These notes report only estimates from a machine-learned model of what the named methods would give, not calculations or measurements. Some random noise has been added.

Next is ZrGe (FeB type) on Si(001) with the Cl_i defect at the interface (remark: an idealized interface), where ML-estimated r²SCAN puts the segregation energy per atom (most stable interface position minus a position inside the semiconductor) at -3.5 eV.
Within the ML-estimated r²SCAN approximation, the dopant segregation energy (best interface site relative to the semiconductor interior, negative if the interface is preferred) for one Be atom in place of a host Ge atom at the interface of TiGe2 on Ge(111) (remark: an idealized interface) takes the value -0.4 eV.
The ML-estimated r²SCAN functional places the dopant segregation energy (best interface site relative to the semiconductor interior, negative if the interface is preferred) for B substituting for Si at the boundary between Si(001) and a film of Er (remark: an idealized interface) at -1.0 eV.
The ML-estimated r²SCAN functional places the dopant segregation energy for P substituting for Si at the boundary between SiGe(110) and a film of Gd (hcp) (remark: an idealized interface) at -1.36 eV.
With ML-estimated r²SCAN, the solute segregation energy (energy with the dopant at its preferred interface site less that with it in the semiconductor) for a substitutional Sb atom at the a-Ga0.7La0.3O1.5/Si(001) interface (remark: an idealized interface; a learned potential made the glass) is 0.17 eV.
Within ML-estimated r²SCAN, the bulk-to-interface segregation energy for Se on the Si sublattice at the interface of LaOs2 on Si(111) (remark: an idealized interface) comes to -1.72 eV.
For one F atom in an interstitial position where Sn meets Si(001) (remark: an idealized interface), ML-estimated r²SCAN gives the interface segregation energy (referenced to the dopant inside the semiconductor, negative if the best interface site attracts it) as about -1.0 eV.
For one Ni atom in an interstitial position at the interface between Rh (fcc) and Si(001) (remark: an idealized interface), the ML-estimated r²SCAN best-site segregation energy (interface minus semiconductor interior) is about -1.5 eV.
With ML-estimated r²SCAN, the minimum segregation energy (interface minus semiconductor interior, at the most favourable site) for the In-on-Ge substitution located at the Ge(111)/Bi boundary (remark: an idealized interface) is -0.5 eV.
For one Mo atom in an interstitial position at the Si(001) face beneath a layer of Re2P (remark: an idealized interface), ML-estimated r²SCAN gives the segregation energy per dopant atom as -3.19 eV.
Within the ML-estimated r²SCAN approximation, the bulk-to-interface segregation energy for one Zn atom in an interstitial position at the boundary between SiGe(001) and a film of YZn (remark: an idealized interface) takes the value about -1.95 eV.
